BaI₂(H₂S)₂    ML-estimated enthalpy of formation ΔH_f    -0.87 eV/atom
CaFe₂Sb₂ (RT): ML-estimated volume per atom = 21.2 Å³